Values estimated by a neural network for possibly hypothetical materials (not calculations)

[ML-r2SCAN] Ca4Zn3B20 (10-14) surface (space group R-3m, #166): work function = 3.72 eV
[ML-r2SCAN with HSE06's shift] amorphous Si0.48Ba0.27P0.15Ge0.1O1.805 (remark: a learned potential made the glass; this method failed a lab check): estimated Tauc gap = 6.10 eV
[ML-r2SCAN] TmWSi (0 0 1) surface (space group P4/nmm, #129): surface energy = 1.07 J/m²
[ML-r2SCAN] ScTi on amorphous HfO2 (remark: a learned potential made the glass; this method failed a lab check): effective work function = 3.38 eV
[ML-r2SCAN] Y3RhZn2 (2 0 1) surface (space group Cmmm, #65): work function = 3.28 eV
[ML-r2SCAN] Ag2SiSe2S (space group Cmc21), (100) surface: adsorption energy of Cl by r2SCAN = 0.64 eV
[ML-r2SCAN+rVV10] TiSi(001)/Tl(0001) interface (remark: this method failed a lab check): work of separation = 1.27 J/m²
[ML-HSE06] LiLa4ScO8 (space group Cmmm, #65): formation energy = -3.36 eV per atom
[ML-r2SCAN+rVV10 with HSE06 band edges] rhombohedral InSe(0001)/kesterite Cu2ZnSnS4(001): valence offset (film less substrate) = -0.57 eV
[ML-r2SCAN] Y2Fe2CoIr (space group C2/m): shear modulus = 52 GPa
[ML-r2SCAN] Ca3Eu3Ga2Sb13 (space group Cmmm, #65): shear modulus = 21.7 GPa
[ML-r2SCAN with HSE06's shift] amorphous B47Sn37Sr9Ga7 oxide (remark: a learned potential made the glass; this method failed a lab check): estimated Tauc gap = 3.81 eV
[ML-r2SCAN] amorphous Ta0.56Al0.44O2.06 (remark: a learned potential made the glass): static dielectric constant = 12.8
[ML-r2SCAN+rVV10] Rb2SnBi2S6 (space group P2_1, #4): hole mass = 1.51 m_e
[ML-r2SCAN] film of Pt3Al on a-SiO2 (remark: a learned potential made the glass): unrelaxed work of separation = 0.49 J/m²
[ML-r2SCAN+rVV10] two-layer Ge5P2Te4 (remark: this method failed a lab check): work of separation = 0.342 J/m²
[an ML model of a dielectric-dependent hybrid + SOC] LaAl0.25Lu0.75O3/Sr0.5Ca0.5ZrO3 on GdScO3(001) (remark: this method failed a lab check): hole barrier from the first layer into the second = 1.05 eV
[ML-r2SCAN+rVV10 with HSE06 band edges] Ga(010) on AlF3(11−20) (rhombohedral trifluoride structure): electron barrier = 2.17 eV
[ML-HSE06 + SOC] In0.875Ga0.125As0.5625P0.4375–In0.5Al0.5As0.875P0.125 heterointerface grown on InP(001) (remark: this method failed a lab check): hole barrier from the first layer into the second = 0.17 eV
[ML-PBEsol] Ti2Ga9Si2 (space group Amm2, #38): bulk modulus = 98 GPa
[ML-r2SCAN+rVV10] fcc Au(100) covered by monoclinic MnPS3(001) (remark: this method failed a lab check): work of separation = 0.61 J/m²
[ML-r2SCAN] SrCa2Sn2Pb2Se7 (space group C2/m): electronic permittivity by r2SCAN = 10.4
[ML-r2SCAN+rVV10 with HSE06 band edges] GeTe (space group R3m), Dy on Ge's site (remark: further charges may be stable; 4f levels left out): transition level above valence band (+1/0) = 0.70 eV
[ML-r2SCAN+U+rVV10] Cs2KSb (space group P6_3/mmc, #194): shear modulus = 6.2 GPa